C2Cl5LaN4Sr3 (Cm, no. 8), Sr vacancy diffusion, ion charge: 2, path: the easiest; ML-HSE06 on a learned potential's paths; migration energy barrier: 0.98 eV
RbS2SeSn (P-1, no. 2); ML-r2SCAN+rVV10; bulk modulus B: 21.2 GPa
melt-quenched amorphous SiO2/Ta2O5-doped HfO2 (9.6 mol% SiO2 and 7 mol% Ta2O5); ML-r2SCAN+rVV10 (remark: a learned potential made the glass); modulus of elasticity: 134 GPa
CsBaTaSe4 (P21/m); ML-HSE; predicted bandgap: 2.95 eV
monoclinic Ga2O3 (100)/Bi2Se3 (0001) heterointerface; ML-r2SCAN+rVV10 with HSE06 band edges; valence band offset (Ga2O3 relative to Bi2Se3): -2.05 eV
Be3Mo2N6W (P63cm, no. 185); ML-DD-r2SCANH; predicted bandgap: 1.57 eV
melt-quenched amorphous Al2O3-Y2O3-Sc2O3 (29 mol% Y2O3 and 10 mol% Sc2O3, balance Al2O3); ML-r²SCAN (remark: a learned potential made the glass); ΔEf: -3.37 eV/atom
Zn(0001) on NaTaO3(001) (orthorhombic perovskite structure); ML-r2SCAN+rVV10 with HSE06 band edges; Schottky barrier to the conduction band: 0.13 eV
HoRbSe2 (P1, no. 1), evaluated at temperature T = 300 K; ML-r2SCAN+rVV10; κL (isotopically pure): 1.99 W/(m K)
AgSbO3/LaAl0.75Sc0.25O3 on Sr0.5Ca0.5ZrO3(001); an ML model of a dielectric-dependent hybrid + spin-orbit coupling (remark: this method failed a lab check); conduction band offset (LaAl0.75Sc0.25O3 relative to AgSbO3): 3.95 eV
amorphous SiO2/HfO2 with an oxide layer of 50% Nb and 50% Sm, at 10.9×10¹⁴ cations/cm²; ML-r²SCAN (remark: a learned potential made the glass; this method failed a lab check; the HfO2 is largely crystalline); Vt shift: -0.253 V
Nd7YB8O24 (P1); ML-DD-RSH-CAM with spin-orbit coupling (remark: 4f levels left out); predicted bandgap: 8.22 eV